Surrogate-model predictions for known or invented materials (not simulated directly)

crystal & symmetry & system & method & remark & ionization potential [eV] \\
\hline
PbRhTeO6 & Aea2 & (117) surface, from the bulk band edges & ML-r²SCAN & - & 5.78 \\
TaIn$_{12}$HSe$_{9}$S$_{5}$ & Cm & (0 0 1) slab, from the bulk band edges & ML-HSE06 & - & 5.59 \\
La2Cu2O5 & Cc & (13-3) surface, from the bulk band edges & ML-r²SCAN+U & - & 4.75 \\
BaSr$_{2}$Si$_{6}$N$_{6}$O$_{6}$ & R$\bar{3}$c & (10$\bar{1}$10) slab, from the bulk band edges & ML-HSE06 & - & 6.20 \\
LiH$_{2}$TaO$_{4}$ & Pna2$_{1}$ & (1 0 0) slab, from the bulk band edges & ML-HSE06 & - & 8.15 \\
BaLa2ZnO5 & Pnma & (100) surface, from the bulk band edges & ML-HSE06 & - & 4.90 \\
CaLaAuTe$_{2}$Se & Cmcm & (1 3 0) slab, from the bulk band edges & ML-HSE06 & - & 4.68 \\
Sm$_{6}$CrO$_{12}$ & R$\bar{3}$ & (21$\bar{3}$1) slab, from the bulk band edges & ML-HSE06 & 4f levels left out & 6.54 \\
Sb$_{32}$O$_{47}$Te & P1 & (1 $\bar{2}$ 1) slab, from the bulk band edges & ML-r²SCAN & - & 5.23 \\
Ba$_{2}$Mg$_{2}$N$_{2}$O & C2/m & (1 0 1) slab, from the bulk band edges & ML-r²SCAN & - & 2.39 \\
Ag$_{2}$W$_{2}$O$_{7}$ & P$\bar{1}$ & (1 $\bar{1}$ 1) slab, from the bulk band edges & ML-r²SCAN & - & 6.62 \\
ordered Mg$_{0.25}$Zn$_{0.75}$O & I$\bar{4}$2m & (0 0 1) slab, from the bulk band edges & ML-r²SCAN & - & 5.78 \\